# A fitted model's guesses (not first-principles results)

## NaSbO2F2 (112) (space group #111), from the bulk band edges
ML-HSE06 results
VBM depth below vacuum: 9.43 eV